Crystal  Space group  System  Functional  Remark  Result
Zr$_{0.63}$Al$_{0.37}$O$_{1.275}$N$_{0.36}$ glass  -  -  ML-r2SCAN with HSE06's shift  a learned potential made the glass; this method failed a lab check  predicted Tauc band gap 3.81 eV
Rb$_{5}$Li$_{2}$LaF$_{10}$  Pnma  -  ML-r²SCAN  -  electron band mass 0.65 m₀
BaHfWO$_{6}$  Cm  temperature: 300  ML-r²SCAN  -  lattice contribution to the thermal conductivity at 300 K (directional average, single isotope per element, r2SCAN + BTE) 1.95 W/(m·K)
Tl$_{2}$Y$_{2}$HfSe$_{6}$  C2/m  -  ML-r2SCAN+rVV10  -  electron band mass 0.84 m₀
BaSrLaYO$_{5}$  Cc  -  ML-r2SCAN+rVV10  -  electron band mass 0.90 m₀
(001) Tl$_{2}$Ca$_{2}$O$_{5}$ surface  C2/m  from the bulk band edges  ML-HSE06  -  ionization energy 6.12 eV
Co$_{36}$Nb$_{13}$B$_{9}$N$_{42}$ glass  -  -  ML-r²SCAN  a learned potential made the glass; the modulus is about 15% above a fully relaxed glass's  Young's modulus 137 GPa
YScO3/Ba0.5Sr0.5TiO3 on Ba0.5Sr0.5TiO3(001)  -  -  an ML model of a dielectric-dependent hybrid+SOC  this method failed a lab check  ΔE$_{v}$ (first layer relative to the second layer) -0.34 eV
Y5Cr4  P-3m1  -  ML-r²SCAN  -  shear modulus of elasticity 27.3 GPa
(11$\bar{2}$4) Li$_{4}$Sr$_{4}$Sb$_{3}$As surface  P6$_{3}$/mmc  -  ML-r²SCAN  -  surface energy 0.72 J/m²
La2CuAl6Si4  R-3m  Si migration by the interstitial mechanism, path: the easiest  ML-r2SCAN on a learned potential's paths  -  migration barrier 0.85 eV
Zr2Cu on O-terminated diamond(110)  -  -  ML-r2SCAN with HSE06 band edges  this method failed a lab check  φ$_{Bn}$ 3.29 eV
Li4Mn3Hf3Nb2O16  Cm  -  ML-r²SCAN  -  compression modulus 119 GPa
Fm-3m NbN(100) on Fm-3m SnTe(100), fit 2  -  -  ML-r2SCAN+rVV10 with HSE06 band edges  this method failed a lab check  φ$_{Bn}$ -0.04 eV
interface of GaP$_{0.5}$Sb$_{0.5}$ with MgS$_{0.875}$Se$_{0.125}$ (substrate: AlP(110))  -  -  ML-HSE06+SOC  this method failed a lab check  ΔE$_{v}$ (first layer relative to the second layer) 2.54 eV
Ni$_{3}$Pb electrode on Al$_{2}$O$_{3}$  -  -  ML-r²SCAN  a learned potential made the glass; this method failed a lab check  effective workfunction Φ$_{eff}$ 4.22 eV